Calculated results with some random noise added

Task: estimate the approximate HSE06 result for N migration by the interstitial mechanism in SiC in F-43m (3C, charge +1, unpaired electrons: 2) (remark: If the spin changes on the way, to 0 unpaired electrons, the barrier in r2SCAN could be as low as 1.42 eV; If the spin changes on the way, to 0 unpaired electrons, the barrier in HSE06 could be as low as 1.19 eV).
Answer: kinetic barrier to long-range diffusion (in all three dimensions) 3.49 eV

Task: estimate the approximate r2SCAN result for the -3 state of the Sc_Al–V_Al complex in AlN (wurtzite).
Answer: migration enthalpy (within the (0 0 1) plane) 2.85 eV